Estimated by a model fitted to DFT

Ni3Si(111) grown on CaAgAs(10-10) was studied in estimated r²SCAN+rVV10 (remark: this method failed a lab check: work of separation), where its ideal work of separation (W_sep) equals 2.41 J/m^2.
PdCoO2(0001) grown on HoRh(110) was studied in estimated r²SCAN+rVV10, where its ideal work of separation (W_sep) equals 4.63 J/m^2.
CrB4(101) grown on SrWO4(001) was studied in estimated r²SCAN+rVV10 (remark: this method failed a lab check: work of separation), where its ideal work of separation (W_sep) equals 1.03 J/m^2.
Ru(0001) on top of Sr-terminated SrZrO3(010) (orthorhombic perovskite structure) was studied in estimated r²SCAN+rVV10 (remark: this method failed a lab check: a work of adhesion's change between two substrates), where its separation work equals 1.11 J/m^2.